Machine-learning estimates, not calculations

Calculations on the Co2FeAl(110)/Ti3AlN(110) interface with estimated r²SCAN+rVV10 yield a work of separation of 4.59 J/m².
Calculations on the Na(100)/Cr(110) interface with estimated r²SCAN+rVV10 yield a work of separation of 1.3 J/m².
Calculations on the TaC(100)/Y2Ge2O7(001) interface with estimated r²SCAN+rVV10 (remark: this method failed a lab check: work of separation) yield a work of separation of 1.39 J/m².
With estimated r²SCAN+rVV10, we obtain for Pb(001) deposited on Li2SiO3(100) (lithium metasilicate type) (remark: this method failed a lab check: a work of adhesion's change between two substrates) a work of separation of 0.27 J/m².